Machine-learning estimates, not calculations

ML-predicted r2SCAN run on GaN in P63mc, interstitial S diffusion, wurtzite, charge +2 finished: migration barrier = 1.31 eV
ML-HSE06 run on HfZrO4 in Pc, F on the O sublattice in the first coordination shell of the Co interstitial, an ordered alloy (remark: shallow levels aren't counted) finished: ε(+2/+1) referenced to the valence band edge = 4.02 eV
surrogate r2SCAN run on SiC, S_int carrying total charge -2, 4H finished: migration barrier = 1.61 eV
ML-predicted r2SCAN run on HfO2 in Pca21, Co_int [-1], polar orthorhombic finished: energy barrier for diffusion (excluding formation) = 0.97 eV
ML-HSE06 run on c-BN, substitutional lutetium on the boron sublattice beside gallium at a boron site (remark: shallow levels aren't counted) finished: (+2/+1) level measured from the valence band maximum = 0.09 eV
estimated HSE06 run on rutile TiO2 in P42/mnm, nearest-neighbor pair of a missing oxygen atom and copper replacing a titanium atom finished: defect-pair binding energy for Cu_Ti(-1) + v_O(+2) → Cu_Ti–v_O(+1) = 0.73 eV
estimated HSE06 run on wurtzite AlN, nearest-neighbour pair of one Sn atom in place of a host Al atom and substitutional As on the N site finished: binding energy (positive if they attract) (As_N(0) + Sn_Al(-1) → As_N–Sn_Al(-1)) = 0.69 eV
ML-HSE06 run on InGaZnO4 in P2/m, Sn substituting for In paired with the B_In substitutional defect at nearest-neighbour distance, an ordered alloy finished: binding energy with pair and constituents neutral = 0.06 eV
surrogate HSE06 run on In0.5Ga0.5As, with In and Ga in alternate (001) planes (the real alloy is mostly random), Nb occupying one Ga site in the first coordination shell of La at a site normally held by Ga finished: binding energy (attraction positive) for La_Ga(0) + Nb_Ga(+2) → La_Ga–Nb_Ga(+2) = 0.09 eV
estimated HSE06 run on cubic diamond (C), V_C vacancy next to a Cr interstitial finished: equilibrium binding energy at the valence band's top = 4.34 eV
ML-estimated HSE06 run on zinc-blende GaSb in F-43m, P occupying one Sb site and a vacant Ga site side by side finished: binding energy in the neutral charge state = 0.15 eV
surrogate HSE06 run on zincite (ZnO), Lu on Zn's site next to interstitial Ni finished: reaction energy gain for Lu_Zn(+1) + Ni_i(+2) → Lu_Zn–Ni_i(+3) = -1.15 eV